Estimates for ideal, clean interfaces

formula & functional & W_sep [J m⁻²] \\
\hline
CoGa(111) (Pm-3m) with a ScAl3(110) (Pm-3m) overlayer & surrogate r²SCAN+rVV10 & 3.87 \\